Q: What does ML-r²SCAN with hybrid band edges give for a Nb0.8Tb0.2O2.3/1L WSe2 stack (remark: a learned potential made the glass; this method failed a lab check; 4f levels left out)?
A: The electron barrier is -0.10 eV.

Task: estimate the ML-r²SCAN+rVV10 result for Co1 Er2 S1 (No. 166).
Answer: bulk modulus 83 GPa